Properties predicted by machine learning for materials that may not exist (not simulated directly)

ML-r2SCAN+rVV10 with HSE06 band edges gives single-layer HfS2 contacted by WSi2 (110) (remark: this method failed a lab check) an electron barrier of 0.30 eV. ML-r2SCAN+rVV10 with HSE06 band edges predicts that monolayer WSSe (Se side down) on Rh(110) (remark: this method failed a lab check) has an electron barrier of 1.08 eV. ML-r2SCAN+rVV10 gives amorphous In2O3-SiO2-ZnO (molar ratio 58.7:22.2:19) (remark: a learned potential made the glass) a Young's modulus of 101 GPa. ML-r2SCAN with HSE06 band edges gives Ni(Sn) in PbSnO3 in R3m, No. 160 (growth conditions giving the lowest defect formation energy) (remark: further charges may be stable) a formation energy with Fermi level in mid gap of 0.68 eV. ML-r2SCAN+rVV10 gives RbK2Ga3S6 in P-3m1 a shear modulus of 14.8 GPa. ML-r2SCAN+rVV10 gives Tl2BiScS4 in P2/m, No. 10 an electron effective mass of 0.29 electron masses. ML-r2SCAN+U gives K2CsMnF6 in I4/mmm, No. 139 a bulk modulus of 34.5 GPa. ML-r2SCAN+rVV10 gives amorphous Sb34Ge23As43 (remark: a learned potential made the glass) a density of 5.52 g/cm³. ML-r2SCAN+U+rVV10 gives MnB4O7 in Cmcm, No. 63 a hole mass of 8.4 m_e. ML-r²SCAN predicts that the (031) face of Ca2YPt in Amm2, No. 38 has a work function of 2.86 eV. ML-HSE06 gives CaHf(PO4)2 in C2/m, No. 12 a static dielectric constant of 11.6. ML-r2SCAN+rVV10 gives Li2In4AlSb3Se4 in C2, No. 5 a shear modulus of 18.6 GPa. an ML model of a dielectric-dependent hybrid + spin-orbit coupling predicts that a BaSnO3/NaTaxNb1−xO3 (x = 0.75) heterostructure, strained to SrZr0.75Sn0.25O3 (001) (remark: this method failed a lab check) has a hole barrier from the first layer into the second of -0.54 eV. ML-r²SCAN predicts that the (0001) surface of Ca2Pt3O8 in R-3m has an ionization energy of 2.78 eV. ML-r2SCAN+rVV10 with HSE06 band edges predicts that CaGe2O5 (100)/CuGaS2 (101) has a valence offset (film less substrate) of -3.16 eV. ML-r2SCAN with HSE06 band edges gives Nb(i) in LiZnGe2B12 in C2/c, No. 15 (growth conditions giving the lowest defect formation energy) (remark: further charges may be stable) a formation energy with Fermi level in mid gap of 4.68 eV.